Estimated by a model fitted to DFT

ML-r2SCAN+rVV10 gives the rhombohedral MoB2-structured MoB<sub>2</sub>(10−14)–Cu(001) interface (remark: this method has passed no lab check, and failed one on pairs that react) a work of separation of 3.19 J/m^2.

ML-r2SCAN+rVV10 gives cubic LaMg<sub>2</sub>(111) deposited on monoclinic SrAl<sub>4</sub>O<sub>7</sub>(100) (remark: this method failed a lab check: work of separation) a work of separation of 1.17 J/m^2.

ML-r2SCAN+rVV10 gives tetragonal MoO<sub>2</sub>(100) deposited on tetragonal ZrO<sub>2</sub>(001) (remark: this method failed a lab check: work of separation) a work of separation of 0.59 J/m^2.

ML-r2SCAN+rVV10 predicts that the fluorite-structured CeO<sub>2</sub>(110)–Cu<sub>3</sub>Au(111) interface (remark: this method failed a lab check: a work of adhesion's change between two substrates) has a work of separation of 1.18 J/m^2.

ML-r2SCAN+rVV10 predicts that cubic Fe<sub>3</sub>O<sub>4</sub>(111) deposited on cubic YZn(111) has a work of separation of 2.83 J/m^2.

ML-r2SCAN+rVV10 predicts that Heusler Co<sub>2</sub>MnSn(100) deposited on fcc Au(100) has a work of separation of 3.62 J/m^2.

ML-r2SCAN+rVV10 predicts that fcc Cu(110) deposited on orthorhombic Pd<sub>3</sub>B(010) has a work of separation of 3.13 J/m^2.

ML-r2SCAN+rVV10 predicts that trigonal BaZnO<sub>2</sub>(01-12) deposited on orthorhombic SrN<sub>6</sub>(001) has a work of separation of 0.71 J/m^2.

ML-r2SCAN+rVV10 predicts that tetragonal Rb<sub>2</sub>HgO<sub>2</sub>(001) deposited on orthorhombic LaYO<sub>3</sub>(100) has a work of separation of 0.31 J/m^2.

ML-r2SCAN+rVV10 gives R-3m KLaTe2(0001) on P42/mnm ZnF2(100) a work of separation of 0.27 J/m^2.

ML-r2SCAN+rVV10 gives the B-terminated aluminium diboride-structured TaB<sub>2</sub>(0001)–Pd(001) interface (remark: this method has passed no lab check, and failed one on pairs that react) a work of separation of 4.03 J/m^2.

ML-r2SCAN+rVV10 gives monoclinic ZrTe<sub>3</sub>(001) deposited on cubic ScAs(100) a work of separation of 0.58 J/m^2.

ML-r2SCAN+rVV10 predicts that Pm-3n Mo3Si(100) on P-1 Ca2V2O7(100) (remark: this method failed a lab check: work of separation) has a work of separation of 1.68 J/m^2.

ML-r2SCAN+rVV10 gives Pm-3m ThRh3(111) on Fm-3m VN(100) a work of separation of 2.38 J/m^2.

ML-r2SCAN+rVV10 gives hexagonal Tc(10-10) deposited on cubic YMg(110) a work of separation of 3.41 J/m^2.

ML-r2SCAN+rVV10 gives orthorhombic TiSi(001) deposited on hexagonal Co(10-10) a work of separation of 3.65 J/m^2.

ML-r2SCAN+rVV10 gives L21 Co<sub>2</sub>FeAl(111) deposited on cubic Mo<sub>3</sub>Ga(111) a work of separation of 5.63 J/m^2.

ML-r2SCAN+rVV10 predicts that fcc Cu(100) deposited on β-Mo<sub>2</sub>N(001) has a work of separation of 2.99 J/m^2.

ML-r2SCAN+rVV10 gives Cmcm TaB(001) on P-3m1 La2O3(0001) (remark: this method failed a lab check: work of separation) a work of separation of 1.85 J/m^2.

ML-r2SCAN+rVV10 predicts that orthorhombic BiInO<sub>3</sub>(100) deposited on tetragonal CuInSe<sub>2</sub>(110) has a work of separation of 0.98 J/m^2.

ML-r2SCAN+rVV10 predicts that rhombohedral BaSiF<sub>6</sub>(11-20) deposited on tetragonal Th<sub>2</sub>N<sub>2</sub>Te(101) has a work of separation of 0.63 J/m^2.

ML-r2SCAN+rVV10 gives hexagonal AuSn(10-11) deposited on orthorhombic Ca<sub>2</sub>Ge(100) (remark: this method failed a lab check: work of separation) a work of separation of 1.69 J/m^2.

ML-r2SCAN+rVV10 predicts that Pm-3m CoAl(111) on Fm-3m Rh(100) has a work of separation of 4.89 J/m^2.

ML-r2SCAN+rVV10 gives R-3m PdCoO2(0001) on Im-3m Na(110) a work of separation of 3.54 J/m^2.